Surrogate-model predictions

| Formula | Symmetry | Case | Method | Remark | Trap depth Ec − Et (3+/2+) [eV] |
|---|---|---|---|---|---|
| polar orthorhombic hafnium dioxide | Pca21, #29 | defect pair of a Si substitutional on Hf and a N interstitial | estimated HSE06 | shallow levels aren't counted | 4.25 |